# A fitted model's guesses for real and hypothetical materials

When Rh as a dilute alloying solute in hafnium metal [#194] is calculated with ML-r2SCAN, the impurity solution energy relative to its pure element is -0.20 eV.
We ran ML-r2SCAN on a dilute Cu solute in Ga [Fm-3m] and found that its impurity solution energy relative to its pure element is 0.13 eV.
We ran ML-r2SCAN on a dilute Al solute in Pt [Fm-3m] and found that its impurity solution energy relative to its pure element is -2.96 eV.
When Mn as a dilute alloying solute in zirconium [#194] is calculated with ML-r2SCAN, the impurity solution energy relative to its pure element is 0.36 eV.
We ran ML-r²SCAN+rVV10 on a dilute Ta solute in P [Cmce] and found that its impurity solution energy relative to its pure element is 0.56 eV.
When Hf as a dilute alloying solute in body-centered cubic molybdenum is calculated with ML-r2SCAN, the impurity solution energy relative to its pure element is -0.46 eV.
We ran ML-r2SCAN on a dilute Se solute in Ti [P63/mmc] and found that its impurity solution energy relative to its pure element is -1.10 eV.
When a dilute Mo solute in W [Im-3m] is calculated with ML-r2SCAN, the impurity solution energy relative to its pure element is -0.11 eV.
When In as a dilute alloying solute in bcc cobalt metal is calculated with ML-r2SCAN, the impurity solution energy relative to its pure element is 1.00 eV.
When a dilute Ag solute in Sb [I4/mmm] is calculated with ML-r2SCAN, the impurity solution energy relative to its pure element is 0.43 eV.
When Si as a dilute alloying solute in elemental ruthenium [#194] is calculated with ML-r2SCAN, the impurity solution energy relative to its pure element is -0.48 eV.
We ran ML-r2SCAN on Ru as a dilute alloying solute in body-centered cubic columbium and found that its impurity solution energy relative to its pure element is -1.14 eV.
When La as a dilute alloying solute in elemental bismuth [#166] is calculated with ML-r²SCAN+rVV10, the impurity solution energy relative to its pure element is -1.31 eV.